amorphous Si58Mg42 oxynitride with 52% N | ML-DFT (r2SCAN) (remark: a learned potential made the glass) | static relative permittivity 9
AlMg$_2$SbN$_4$ [I-4, no. 82] | ML-DFT (r2SCAN) | modulus of elasticity in shear 81 GPa